(0001) AlOF surface (space group R-3m) | ML-r2SCAN meta-GGA | valence band maximum below the vacuum level: 8.73 eV
(130) Ba9P4N2 surface (space group C2/m) | ML-r2SCAN+rVV10 | valence band maximum below the vacuum level: 2.30 eV
(100) orthorhombic Al2Mo3O12 surface | ML-r2SCAN meta-GGA | valence band maximum below the vacuum level: 8.43 eV
(10-11) ScTi2VO6 surface (space group R-3) | ML-r2SCAN meta-GGA | valence band maximum below the vacuum level: 3.42 eV